{"compound": "amorphous Si53La40Al7 oxide", "method": "ML-r2SCAN", "remark": "a learned potential made the glass", "estimated band gap E_g including band-tail states [eV]": 4.54}
{"compound": "amorphous germanium-selenium-sulfur (31 at.% Ge, 48 at.% Se and 21 at.% S)", "method": "ML-r2SCAN+D3", "remark": "a learned potential made the glass", "estimated E_g (without band tails) [eV]": 1.84}
{"compound": "amorphous germanium-arsenic-sulfur (11 at.% Ge, 26 at.% As and 63 at.% S)", "method": "ML-HSE06", "remark": "a learned potential made the glass", "estimated E_g (without band tails) [eV]": 2.92}
{"compound": "a-Si-Mg-O (cation ratio Si:Mg = 55:45)", "method": "ML-r2SCAN", "remark": "a learned potential made the glass", "estimated band gap E_g including band-tail states [eV]": 4.30}
{"compound": "a-Si23.6La11Al3.4O48.3N13.6", "method": "ML-HSE06", "remark": "a learned potential made the glass", "estimated band gap E_g including band-tail states [eV]": 4.56}
{"compound": "amorphous gallium-arsenic-tellurium-selenium (33 at.% Ga, 22 at.% As, 17 at.% Te and 28 at.% Se)", "method": "ML-HSE06", "remark": "a learned potential made the glass", "estimated E_g (without band tails) [eV]": 1.98}
{"compound": "amorphous As75Ta25 oxide", "method": "ML-HSE06", "remark": "a learned potential made the glass", "estimated band gap E_g including band-tail states [eV]": 4.47}
{"compound": "amorphous germanium-silicon-selenium (17 at.% Ge, 37 at.% Si and 46 at.% Se)", "method": "ML-r2SCAN+D3", "remark": "a learned potential made the glass", "estimated E_g (without band tails) [eV]": 1.69}
{"compound": "a-Si24.2Al14.8O41.4N19.5", "method": "ML-r2SCAN", "remark": "a learned potential made the glass", "estimated band gap E_g including band-tail states [eV]": 3.65}
{"compound": "amorphous Si/Mg-doped La2O3 (14 cation % Si and 10 cation % Mg)", "method": "ML-HSE06", "remark": "a learned potential made the glass", "estimated band gap E_g including band-tail states [eV]": 4.98}
{"compound": "a-Si26.8La8.9O59.2N5.1", "method": "ML-r2SCAN", "remark": "a learned potential made the glass", "estimated band gap E_g including band-tail states [eV]": 3.87}
{"compound": "amorphous Mg-doped GeO2 (16 cation % Mg)", "method": "ML-HSE06", "remark": "a learned potential made the glass", "estimated band gap E_g including band-tail states [eV]": 4.50}
{"compound": "amorphous Ta-doped GeO2 (16 cation % Ta)", "method": "ML-HSE06", "remark": "a learned potential made the glass", "estimated band gap E_g including band-tail states [eV]": 4.90}
{"compound": "amorphous Y37Si35Al28 oxynitride with 20% N", "method": "ML-r2SCAN", "remark": "a learned potential made the glass", "estimated band gap E_g including band-tail states [eV]": 3.61}
{"compound": "amorphous silicon-antimony-tellurium (24 at.% Si, 6 at.% Sb and 70 at.% Te)", "method": "ML-HSE06", "remark": "a learned potential made the glass", "estimated E_g (without band tails) [eV]": 1.64}
{"compound": "amorphous carbon-selenium (21 at.% C and 79 at.% Se)", "method": "ML-HSE06", "remark": "a learned potential made the glass", "estimated E_g (without band tails) [eV]": 2.40}